Rough figures, taken from calculations and perturbed at random

1. ferroelectric orthorhombic hafnia, Lu_Hf defect: approximate HSE06 hybrid DFT (remark: the host may rearrange around Lu_Hf(+1)) (0/+) level relative to the valence band maximum 0.34 eV